# Approximate values from a learned model (not calculations)

Task: estimate the ML-HSE06+SOC result for Si0.6875Ge0.3125/In0.25Al0.75As on GaSb(001) (remark: this method failed a lab check).
Answer: valence band lineup (Si0.6875Ge0.3125 measured from In0.25Al0.75As) 0.56 eV

Task: estimate the ML-HSE06+SOC result for the interface of Ga0.5In0.5P with Zn0.25Cd0.25Mg0.5S, pseudomorphic on GaAs(001) (remark: this method failed a lab check).
Answer: valence band lineup (In0.5Ga0.5P measured from Zn0.25Cd0.25Mg0.5S) 1.46 eV

Q: What does ML-HSE06+SOC give for ZnSe/Al0.3125Ga0.6875As on GaAs(001) (remark: this method failed a lab check)?
A: The valence band lineup (ZnSe measured from Al0.3125Ga0.6875As) is -0.77 eV.

Q: What does ML-HSE06+SOC give for Si0.78125Ge0.21875/Si0.96875Ge0.03125 on Ge(110) (remark: this method failed a lab check)?
A: The valence band lineup (Si0.78125Ge0.21875 measured from Si0.96875Ge0.03125) is 0.09 eV.

Task: estimate the ML-HSE06+SOC result for the interface of Ga0.375In0.625As with Al0.4375In0.5625As, pseudomorphic on GaSb(001) (remark: this method failed a lab check).
Answer: valence band lineup (In0.625Ga0.375As measured from In0.5625Al0.4375As) 0.21 eV

Task: estimate the ML-HSE06+SOC result for the interface of Sn0.09375Si0.90625 with GaAs0.0625P0.75Sb0.1875, pseudomorphic on Si0.93Ge0.07(110) (remark: this method failed a lab check).
Answer: valence band lineup (Si0.90625Sn0.09375 measured from GaAs0.0625P0.75Sb0.1875) -0.03 eV

Task: estimate the ML-HSE06+SOC result for AlSb/InAs0.5Sb0.5 on In0.0625Al0.9375Sb(001) (remark: this method failed a lab check).
Answer: valence band lineup (AlSb measured from InAs0.5Sb0.5) -0.28 eV

Q: What does ML-HSE06+SOC give for the interface of Al0.3125In0.6875As with Al0.5625Ga0.4375As0.5625P0.4375, pseudomorphic on GaSb(001) (remark: this method failed a lab check)?
A: The valence band lineup (In0.6875Al0.3125As measured from Al0.5625Ga0.4375As0.5625P0.4375) is -0.06 eV.